Estimated by a model fitted to DFT

Within ML-r2SCAN, interstitial B (B$_\text{i}$) diffusion in ordered In$_{0.5}$Ga$_{0.5}$As [P$\bar{4}$m2] (ordered zinc-blende, 1- charge state) is found to have a migration barrier of 0.98 eV. Si on In's site next to interstitial vanadium (V, which isn't a vacancy) in zinc-blende InP [F-43m] was studied in ML-estimated HSE06, where its binding energy (positive if they attract) (Si_In(+1) + vanadium_i(0) → Si_In–vanadium_i(+1)) equals 0.28 eV.